Estimates from a network trained on simulations for materials that may not exist.

Compound; Space group; Method; Result
Sb5Se11Cl2F12; Pnnm; ML-r2SCAN+rVV10, without spin-orbit coupling, averaged at 300 K, over all directions; mean hole mass 3.2 mₑ
Y2MoO6; P2/c; ML-r2SCAN; hole mass 5 m_e
Ag2AlBS4; I-4; ML-r2SCAN; hole mass 1.4 m_e
C24H30O18P6Tb2; P-1; ML-r2SCAN+rVV10; hole mass 7 m_e